Estimates, from a fitted model

At room temperature, CsSb2ClBr6 has an ML-estimated melting point T_m of 561 K.
Update: Cs2ZrO3 ML-estimated melting point is 1333 kelvin.